# ML estimates for materials that may not exist (not first-principles results)

[ML-r²SCANh] orthorhombic TiLa2O5: electronic part of the relative permittivity (ε_el) = 4.06
[ML-r²SCAN] MnCu2Te2 in No. 166: ε_∞ (r2SCAN) = 13.3
[ML-r²SCAN and r²SCAN+rVV10] Ga2Mg2Se3S2 in No. 164: electronic part of the relative permittivity (ε_el) = 5.83
[ML-r²SCAN+U and HSE06] V3Ba2O8 in No. 12: electronic part of the relative permittivity (ε_el) = 4.18
[ML-r²SCAN] SrIn2GeS6 in P1: ε_∞ (r2SCAN) = 5.40
[ML-r²SCAN] Al2Li8S7 in No. 2: electronic part of the relative permittivity (ε_el) = 3.76
[ML-r²SCAN] MgZn2O3 in R3m: electronic part of the relative permittivity (ε_el) = 3.75
[ML-HSE06, on the structure from r²SCAN] CrInTeO6 in No. 163: electronic part of the relative permittivity (ε_el) = 4.10
[ML-HSE06, on the structure from r²SCAN+U] Ni4ZnMgO8 in No. 12: electronic part of the relative permittivity (ε_el) = 5.53
[ML-HSE] KSbSe2 in No. 9: electronic part of the relative permittivity (ε_el) = 5.91
[ML-HSE] AlZn3GdBaO7 in No. 186: electronic part of the relative permittivity (ε_el) = 3.50
[ML-r²SCAN] BaSc5O7Cl3 in Cmc21: electronic part of the relative permittivity (ε_el) = 3.78
[ML-HSE] DyLiSe2 in No. 187: electronic part of the relative permittivity (ε_el) = 5.98
[ML-r²SCAN] C7H9NO in No. 7: electronic part of the relative permittivity (ε_el) = 2.73
[ML-r²SCAN+U+rVV10 and HSE06] CrBrF2 in No. 166: electronic part of the relative permittivity (ε_el) = 3.31
[ML-HSE] Ga2ZrF9 in No. 15: electronic part of the relative permittivity (ε_el) = 2.20